Machine-learning estimates, not calculations

Formula, Theory, Remark, Result
I41md TaAs(001) on top of R-3c AlF3(10-14), ML-predicted r2SCAN+rVV10, this method failed a lab check: work of separation, work of interfacial separation 0.36 J/m2
R-3m LiCoO2(0001) on R-3m KLaTe2(0001), ML-predicted r2SCAN+rVV10, -, work of interfacial separation 0.86 J/m2
P63/mmc Tc(10-10) on top of P4/mbm Ta3B2(111), ML-predicted r2SCAN+rVV10, -, work of interfacial separation 5.98 J/m2
P63/mmc Os(10-10) on top of P4/mmm MnPd(001), ML-predicted r2SCAN+rVV10, -, work of interfacial separation 4.9 J/m2
I4/mmm VNi3(112) on top of Fm-3m RbI(110), ML-predicted r2SCAN+rVV10, this method failed a lab check: work of separation, work of interfacial separation 0.64 J/m2
P-3m1 SrMg2As2(0001) on top of F-43m GaP(100), ML-predicted r2SCAN+rVV10, -, work of interfacial separation 1.22 J/m2
I4/mmm ZrH2(101) on top of P63/mmc Tm(0001), ML-predicted r2SCAN+rVV10, -, work of interfacial separation 2.33 J/m2
Fd-3m Mg2GeO4(110) on top of Fm-3m GeTe(110), ML-predicted r2SCAN+rVV10, -, work of interfacial separation 1.35 J/m2
Pbcn W2C(010) on Pbcn V2C(110), ML-predicted r2SCAN+rVV10, -, work of interfacial separation 5.94 J/m2
I41md TaAs(103) on top of P63/mmc Lu(10-10), ML-predicted r2SCAN+rVV10, -, work of interfacial separation 3.01 J/m2
R-3m Ba3As2O8(01-12) on top of Pnma Bi2S3(100), ML-predicted r2SCAN+rVV10, -, work of interfacial separation 0.51 J/m2
Pnma PtSi(100) on top of Pnma HfSi(001), ML-predicted r2SCAN+rVV10, -, work of interfacial separation 2.81 J/m2
Pm-3m ZrRu(110) on top of P63/mmc AuSn(10-11), ML-predicted r2SCAN+rVV10, -, work of interfacial separation 2.87 J/m2
Hf(0001) bonded to SrHfO3(001), ML-predicted r2SCAN+rVV10, this method failed a lab check: a work of adhesion's change between two substrates, work of separation (WoS) 2.18 J/m2
Fm-3m SrO(100) on top of I-42m Cu2CdSnS4(001), ML-predicted r2SCAN+rVV10, -, work of interfacial separation 0.69 J/m2
C2/m NbAs2(001) on top of Fm-3m CoSi2(110), ML-predicted r2SCAN+rVV10, -, work of interfacial separation 3.17 J/m2
P63/mcm Zr5Si3(10-10) on top of Pnma Na2S5(110), ML-predicted r2SCAN+rVV10, this method failed a lab check: work of separation, work of interfacial separation 3.58 J/m2
Fm-3m Al(111) on top of I-42d AgAlTe2(103), ML-predicted r2SCAN+rVV10, this method failed a lab check: work of separation, work of interfacial separation 0.78 J/m2
P63/mmc Mg(10-10) on top of P4/nmm CuMnAs(100), ML-predicted r2SCAN+rVV10, -, work of interfacial separation 1.66 J/m2
I4/mcm Nb5Si3(110) on top of Cmcm Pd3S(110), ML-predicted r2SCAN+rVV10, -, work of interfacial separation 4.34 J/m2
Imma BaAg2(011) on P42/nmc HfO2(001), ML-predicted r2SCAN+rVV10, this method failed a lab check: work of separation, work of interfacial separation 0.93 J/m2
Pm-3m VTc(110) on top of Cmc21 Ag5SbS4(110), ML-predicted r2SCAN+rVV10, this method failed a lab check: work of separation, work of interfacial separation 2.64 J/m2
Cmce CoGe2(110) on top of I-4 Zr3Te(101), ML-predicted r2SCAN+rVV10, -, work of interfacial separation 3.06 J/m2
I41/a CaWO4(001) on top of C2221 BaNb2O6(010), ML-predicted r2SCAN+rVV10, -, work of interfacial separation 0.64 J/m2